According to ML-RPBE, the (110) facet of tetragonal La5SnTe4 (I4/m, no. 87) has an adsorption energy of O by RPBE of -1.50 eV. At the ML model of the study of a defect (r2SCAN, against HSE06's band edges) level, gallium incorporated on the titanium sublattice (GaTi) in Ruddlesden-Popper Ca3Ti2O7 (remark: further charges may be stable) shows a defect's formation energy in mid-gap, under the growth that favours it of 0.19 eV.